Learned estimates of DFT results (not first-principles results).

compound	space group	theory	remark	result
I-42d CuAlS2(110) on Cmc21 Rb2S3(100)	-	ML-r2SCAN+rVV10 with HSE06 band edges	-	valence offset (film less substrate) 0.0 eV
Y2Au2GeSi	P-6m2	ML-r2SCAN	-	plasma frequency 2.9 eV
YSb(100)/trigonal SiO2(10-11) interface, lattice match 2	-	ML-r2SCAN+rVV10	this method failed a lab check	work of separation 1.7 J/m²
Rb6GaSb3	P21/m	ML-r2SCAN+rVV10	without LO-TO splitting	top optical phonon 219 cm⁻¹